In place of calculations or measurements, all entries below give a machine-learned model's estimate of what the named method would yield. Some random noise has been added.

For reference, the ML-predicted DFT-HSE06 binding energy for neutral defects (isolated defects minus complex) for Bi at the N position paired with vanadium at the Ga position in alpha-gallium nitride is about 1.0 eV.
The ML-predicted DFT-HSE06 number for the binding energy (positive if they attract) (between neutral defects) of the vacancy-bismuth pair (V_Mg–Bi_Mg) in MgO is 5.0 eV.
Density functional theory with ML-predicted DFT-HSE06 puts the E_bind (neutral defects, energy cost of separating the pair) for Ni_{Ga}-Mg_{Ga} in zinc-blende GaAs (F-43m) at 0.21 eV.
The ML-predicted DFT-HSE06 binding energy (positive if they attract) (between neutral defects) for Bi on Ga's site next to interstitial Fe in zinc-blende GaSb (F-43m) is 0.44 eV.
The ML-predicted DFT-HSE06 functional places the pair binding strength (energy by which the neutral pair lies below its separate neutral constituents) for WS2 monolayer containing Se substituting for S and As occupying one S site as nearest neighbours at about 0.7 eV.
With the ML-predicted DFT-HSE06 functional, the binding energy (neutral pair from neutral constituents, energy released on pairing) for a missing O atom neighboring O-site Br (v_O–Br_O) in rutile (titanium(IV) oxide) works out to 0.67 eV.
